# Predictions of a model fitted to DFT for possibly hypothetical materials

SrAg2Zn [Pnma, orthorhombic] by ML-DFT (r2SCAN) -> real part of the dielectric constant at a wavelength of 633 nm -11.3
Ga3PtSn [Pnma] by ML-DFT (r2SCAN) -> real part of the dielectric constant at a wavelength of 633 nm -12.1
Hf2Ta5NbSiB6 [Pmmn, orthorhombic] by ML-DFT (r2SCAN) -> real part of the dielectric constant at a wavelength of 633 nm 4.8
Sr2AgBiSb3 [C2/m] by ML-r²SCAN+rVV10 -> real part of the dielectric constant at a wavelength of 633 nm 5.3
YSc2AgC [P4/mmm] by ML-DFT (r2SCAN) -> real part of the dielectric constant at a wavelength of 633 nm 7.7
BaCo2Sb6Al3 [P6/mmm] by ML-DFT (r2SCAN) -> real part of the dielectric constant at a wavelength of 633 nm 8.4
Ta2ZnB2 [Immm, orthorhombic] by ML-DFT (r2SCAN) -> real part of the dielectric constant at a wavelength of 633 nm 4.7
Sc15In22Ga15Ag22 [C2/m, monoclinic] by ML-DFT (r2SCAN) -> real part of the dielectric constant at a wavelength of 633 nm -4.7